{"compound": "aluminum orthotantalate", "space_group": "C2/m", "system": "Ti_Ta center", "method": "ML-r²SCAN with HSE06 band edges", "remark": "further charges may be stable", "transition level above valence band (0/-1) [eV]": 1.3}
{"compound": "single-layer GaSe in contact with NbN(100)", "method": "ML-r²SCAN+rVV10 with HSE06 band edges", "remark": "this method failed a lab check", "electron barrier [eV]": 0.4}